## monoclinic SrPt₂S₄ (space group P2₁/m)
ML-r²SCAN results
A^U: 1.90

## orthorhombic Mn₃Nb₄CoSn₃ (space group Ama2)
ML-r²SCAN results
A^U: 0.245

## monoclinic S₁₂H₁₄Br₂I₄Ge₂Pb (space group P2₁/c)
ML-r2SCAN+rVV10 results
A^U: 0.75

## orthorhombic Sc₂RuB₆ (space group Pbam)
ML-r²SCAN results
A^U: 0.055

## cubic La₆Sn₂C (space group Fm3̄m)
ML-r²SCAN results
A^U: 0.31

## InS7Al4 (space group P-1)
ML-r²SCAN results
A^U: 1.91

## tetragonal ScTiTaO₆ (space group P4₂nm)
ML-r²SCAN results
A^U: 1.36

## rhombohedral Ba₅IrPd₄ (space group R3)
ML-r²SCAN results
A^U: 0.39

## rhombohedral ordered PdGa₀.₇₅Al₀.₂₅ (space group R3)
ML-r²SCAN results
A^U: 0.052

## tetragonal CrCo₂MoF₁₂ (space group I4̄2m)
ML-r2SCAN+U results
A^U: 2.06

## rhombohedral Y₄MgGa₃ (space group R3̄m)
ML-r²SCAN results
A^U: 1.55

## orthorhombic AgSi₂P₃ (space group Imm2)
ML-r²SCAN results
A^U: 0.79

## monoclinic Ba₂Be₃ZnP₃ (space group C2/m)
ML-r2SCAN+rVV10 results
A^U: 0.72

## monoclinic MgSc₂YTe₄ (space group P2/m)
ML-r2SCAN+rVV10 results
A^U: 1.41

## orthorhombic SrMgCo₂AsP (space group Pnma)
ML-r²SCAN results
A^U: 0.52

## monoclinic Y₅MgSe₆ (space group C2/m)
ML-r²SCAN results
A^U: 1.91